Wherever a method is named below, the value is a machine-learned estimate of what it would give, not a calculation or measurement. Some random noise has been added.

The ML-HSE06 value of the binding energy of the added interstitial for Si (Fd-3m) containing the S interstitial attached to the Ge3V complex (remark: all defects neutral) is 4.99 eV.
With the ML-HSE06 functional, the neutral binding energy (referenced to the two isolated neutral defects, positive if pairing is favoured) for the nearest-neighbour pair of the Al-on-Ge substitution and the Cd-on-Ge substitution in SiGe, ordered as zinc blende (the real alloy is random) works out to 0.56 eV.
Our ML-HSE06 estimate of the binding energy of the added interstitial for the defect in germanium made by adding one Ta atom in an interstitial position to the vacancy-centred Si4V cluster (remark: all defects neutral) is about 3.95 eV.
For the Hf interstitial in the first coordination shell of Ti at an interstitial site in Si (Fd-3m), the ML-HSE06 pair binding energy (energy of the isolated neutral defects minus that of the neutral pair) is 1.1 eV.
Evaluating the binding energy (drop in energy from two distant neutral defects to one neutral pair) for an interstitial vanadium atom with an extra B atom between lattice sites as its nearest neighbour in Si (Fd-3m) with ML-HSE06 gives 2.3 eV.
Property: attachment energy (one extra neutral interstitial joining a neutral cluster, positive if bound); system: an interstitial S atom trapped by a vacant site bordered by one In in substitutional positions in Ge (Fd-3m); ML-HSE06 value: 3.2 eV.
